ML estimates for materials that may not exist.

Within ML-r2SCAN, the (210) surface of Ba3AsBr3 in Pm-3m is found to have an E_surf of 0.39 J/m2.

Interstitial Na in NaAlO2 in Pna21 was studied in ML-r²SCAN with HSE06 band edges (remark: further charges may be stable), where its E(+/0) - E_VBM equals 5.69 eV.